Estimates for ideal, clean interfaces

estimated r²SCAN+rVV10 predicts that P-62m TaN(11-20) on Pna21 ZnCl2(010) (remark: this method failed a lab check: work of separation) has a work of separation (WoS) of 0.52 J/m2.
estimated r²SCAN+rVV10 predicts that CoAl(110)/AuI(001) (remark: this method failed a lab check: work of separation) has a work of separation (WoS) of 0.67 J/m2.
estimated r²SCAN+rVV10 predicts that RbErS₂(101̄4)/InAs(110) has a work of separation (WoS) of 0.47 J/m2.
estimated r²SCAN+rVV10 gives ErAs(100)/NaYS₂(0001) (remark: this method failed a lab check: work of separation) a work of separation (WoS) of 0.41 J/m2.
estimated r²SCAN+rVV10 predicts that NbAu₂(101̄1)/CaWO₄(101) (remark: this method failed a lab check: work of separation) has a work of separation (WoS) of 1.11 J/m2.
estimated r²SCAN+rVV10 gives P63mc AlN(10-10) on Pnma GaO2H(100) a work of separation (WoS) of 1.57 J/m2.
estimated r²SCAN+rVV10 predicts that TiB₂(0001)/VH₂(111) has a work of separation (WoS) of 4.84 J/m2.
estimated r²SCAN+rVV10 predicts that Tc(101̄1)/hexagonal BN(0001) (remark: this method failed a lab check: work of separation) has a work of separation (WoS) of 1.11 J/m2.
estimated r²SCAN+rVV10 gives hexagonal NbN(101̄2)/RbTmS₂(0001) (remark: this method failed a lab check: work of separation) a work of separation (WoS) of 0.47 J/m2.
estimated r²SCAN+rVV10 predicts that YNi₂(100)/LaCuO₃(011̄2) has a work of separation (WoS) of 6.24 J/m2.
estimated r²SCAN+rVV10 gives V(100)/cubic LaAlO₃(110) (remark: this method failed a lab check: work of separation) a work of separation (WoS) of 1.97 J/m2.
estimated r²SCAN+rVV10 gives Pm(0001)/CuInS₂(101) (remark: this method failed a lab check: work of separation) a work of separation (WoS) of 2.7 J/m2.
estimated r²SCAN+rVV10 gives a film of Ca(111) on TaN(112̄0) (ε-TaN type) (remark: this method has passed no lab check, and failed one on pairs that react) an interfacial cleavage energy of 2.22 J/m2.
estimated r²SCAN+rVV10 gives Pt(111)/TaIrTe₄(001) a work of separation (WoS) of 1.65 J/m2.
estimated r²SCAN+rVV10 gives NbRh₃(110)/IrO₂(100) a work of separation (WoS) of 3.92 J/m2.
estimated r²SCAN+rVV10 predicts that SrAg₅(0001)/CaF₂(110) (remark: this method failed a lab check: work of separation) has a work of separation (WoS) of 0.72 J/m2.